Surrogate-model predictions

estimated r2SCAN+rVV10 run on Sr3As4(110) grown on digallium pentatelluride (121) finished: interfacial work of separation = 0.7 J/m²
estimated r2SCAN+rVV10 run on Pm-3m Cu3Au(100) on Fm-3m ScSb(100) finished: interfacial work of separation = 2.04 J/m²
estimated r2SCAN+rVV10 run on TmAu(100) grown on distrontium silicide (100) (remark: this method failed a lab check: work of separation) finished: interfacial work of separation = 1.62 J/m²
estimated r2SCAN+rVV10 run on ThGe(100) grown on NbRh3(100) finished: interfacial work of separation = 3.71 J/m²